Surrogate-model predictions for known or invented materials (not simulated directly).

We ran ML-HSE06 on Gd3NiAl2O9 (Pmmm) and found that its estimated E_gap is 1.60 eV.